Surrogate-model predictions

Al (001)/AlN (10−10) interface by ML-estimated r2SCAN+rVV10 (remark: this method failed its lab check) -> interfacial work of separation 2.15 J/m^2
tetragonal CoPt (001)/orthorhombic Zr2Se (100) by ML-estimated r2SCAN+rVV10 -> interfacial work of separation 3.73 J/m^2
CrB-type NiB (010)/tetragonal Sr4P2O (101) by ML-estimated r2SCAN+rVV10 (remark: this method failed a lab check: work of separation) -> interfacial work of separation 1.35 J/m^2
orthorhombic Cu3Sn (100)/D03 LaMg3 (110) by ML-estimated r2SCAN+rVV10 -> interfacial work of separation 2.06 J/m^2